These calculated values have been blurred a little, so none is exact

wurtzite GaN, single Mn atom replacing Ga immediately neighbouring one As atom in place of a host N atom
functional: approximate HSE06
+2/+1 thermodynamic level below the CBM: 2.41 eV

monoclinic HfO2, complex of C at an O site and a Cu atom at an interstitial site
functional: approximate HSE06
remark: the host may rearrange around C_O–Cu_i(+4); a level of C_O–Cu_i may be missing
CBM-referenced depth of ε(+4/0): 3.07 eV

α-Al2O3 [R-3c], chlorine in place of one oxygen atom next to gallium on the aluminum site
functional: approximate HSE06
CBM-referenced depth of ε(+2/+1): 7.96 eV

cubic BN, O on the N sublattice adjacent to an empty N lattice site
functional: approximate HSE06
remark: O_N–v_N can rearrange into a lower defect
depth of the +2/0 level below the CBM: 2.45 eV

2H-WS2 [P63/mmc], Re_W-V_W pair
functional: approximate HSE06
transition level below conduction band (-1/-2): 0.59 eV

zinc-blende SiGe, single H interstitial and Sn on the Ge sublattice on neighbouring sites, an ordered alloy
functional: approximate HSE06
remark: Sn_Ge–H_i(+1) can rearrange into a lower defect
+1/-1 transition level relative to the CBM (downward): 0.35 eV

bixbyite Y2O3, Si_Y substitutional defect directly beside one Zr atom in place of a host Y atom
functional: approximate HSE06
+3/+2 transition level relative to the CBM (downward): 5.51 eV

hexagonal La2O3, 1NN complex of F occupying one O site with the O interstitial
functional: approximate HSE06
remark: F_O–O_i(-1) has rearranged away from the named sites; the host may rearrange around F_O–O_i(-3)
energy of the -1/-3 transition below the conduction band bottom: 0.31 eV

4H-SiC, Cl on C's site next to interstitial C
functional: approximate HSE06
remark: Cl_C–C_i(+1) has rearranged away from the named sites; Cl_C–C_i(0) has rearranged away from the named sites
E_C − ε(+1/0): 0.36 eV

Hf0.5Zr0.5O2 in hafnia's polar orthorhombic form, with Hf and Zr in alternate (001) planes, C in place of one O atom paired with a vacancy on the O site
functional: approximate HSE06
energy of the 0/-2 transition below the conduction band bottom: 1.19 eV

m-ZrO2, Al on Zr's site next to Ge on Zr's site
functional: approximate HSE06
CBM-referenced depth of ε(-1/-3): 1 eV

silicon, N on Si's site next to Pt on Si's site
functional: approximate HSE06
remark: N_Si–Pt_Si(-1) has rearranged away from the named sites
charge transition level (+1/-1) below the conduction band minimum: 0.69 eV